# Estimates from a network trained on simulations (not first-principles results)

Formula	Space group	Method	Lowest plasmon [eV]
lithium magnesium beryllium telluride LiMgBe₂Te₄	No. 13	ML-r2SCAN+rVV10	13.4